hafnium silicate covered by Ir3Be; ML-r2SCAN (remark: a learned potential made the glass; this method failed a lab check); eWF 4.83 eV